Estimates, from a fitted model

For each compound: ML-estimated ion-clamped dielectric constant; ML-estimated Debye temperature Θ_D [K]
HfPO4 3.2 499
EuSbO4 (space group P21/c) 4.2 411
CaFeSb 13 258
La3NdS6 6.8 287
Pt2MnSe3 14 194
PbZr0.78Ti0.22O3 (space group P4mm) 5.5 328
SrHfTeO6 (space group #163) 3.2 380
GeC 7.3 741
La2CuMnO6 6.7 390
Be7Se5S2 5.4 493
Ba2Cu(ClO)2 4.4 263
MnC3 (space group #140) 8 637
ZnN4Cl2O6 (space group Pnma) 2.8 216
SrEu2O4 (space group #62) 4.2 358
KGaS2 4.1 249
KInGeSe3 5.9 166
SrLaInO4 4.1 399
B6TeO12 2.6 460
GdAlSe3 6.8 230
Sr2Mg2Al12O22 2.6 593
K7Cu6F19 2.6 355
YGaP2 10 337
Sr3AlP3O12 2.6 465
CrLi6O6 (space group #62) 3.5 592
MnI3 5.6 127
Al0.58La0.42N 6.2 527
Zn2Si 16 413
CuN 11 313
Y2KO4 3.5 422
Be2P 9 771
F12Fe2K3Li2Tl 2.3 327
Pd2N6 7.6 273